Throughout this document, values are a machine-learned model's estimates of what the named functional would produce, not calculations or measurements. Some random noise has been added.

For substitutional P paired with Nb at an interstitial site at nearest-neighbour distance in germanium, estimated HSE06 gives the neutral complex binding energy as 1.1 eV.
For a system consisting of the Au(001)/TiN(001) (rock salt structure) junction incorporating B at 0.80 monolayer coverage (remark: not checked against measurements), the estimated r2SCAN relaxed interfacial work of separation is about 1.2 J/m2.
In estimated r2SCAN, the interface segregation energy (referenced to the dopant inside the semiconductor, negative if the best interface site attracts it) associated with an extra Ag atom between lattice sites at an interface site in the amorphous Hf0.5Zr0.5O1.45N0.36/Si(001) stack (remark: an idealized interface; a learned potential made the glass) is -1.6 eV.
The estimated HSE06 pair stabilization energy (energy saved by combining two neutral defects into a neutral complex) for the Nb interstitial as a nearest neighbour of an interstitial Fe atom in Ge is about 2.22 eV.
The estimated HSE06 value of the neutral complex binding energy for the nearest-neighbour configuration of Zr on a host lattice site and Te occupying one Si site in Si is about 1.8 eV.
The predicted neutral complex binding energy for SiGe, ordered as zinc blende (the real alloy is random) containing the Ni-on-Si substitution and substitutional Li on the Ge site as nearest neighbours, using estimated HSE06, is 1.3 eV.
The estimated r2SCAN value of the relaxed work of separation (cost per unit area of detaching the film, with the impurity on the more favourable face) for Ta(110)/Ti-ended Ti5Si3(0001) (Mn5Si3 structure) with 4.9 H atoms per square nanometre between film and substrate (remark: not checked against measurements) is 2.79 J/m².
For a system consisting of the Pt_Ge substitutional defect and Ag at a site normally held by Si on neighbouring sites in SiGe, ordered as zinc blende (the real alloy is random), the estimated HSE06 neutral complex binding energy is 0.54 eV.
The value we adopt for the estimated r2SCAN relaxed work of separation of an overlayer of Nb(110) on S-ended 211 MAX-type Ti2SC(0001) with a sheet density of 4.5e14 Si atoms per cm² at the buried interface (remark: not checked against measurements) is about 0.88 J/m².
For the Hf3Ge2/Ge(110) interface with interstitial Pt (remark: an idealized interface), estimated r2SCAN gives the interface segregation energy (lowest-energy interface site minus semiconductor bulk site) as -2.2 eV.
Note on an extra Ag atom between lattice sites bound to a single S2V defect in germanium: interstitial trapping energy (energy before capture minus energy after, neutral charge states throughout) with estimated HSE06 is 2.71 eV.
The binding energy obtained with estimated HSE06 for Pd at an interstitial site with one F atom in place of a host Te atom as its nearest neighbour in zinc-blende ZnTe (remark: all defects neutral) is 0.73 eV.
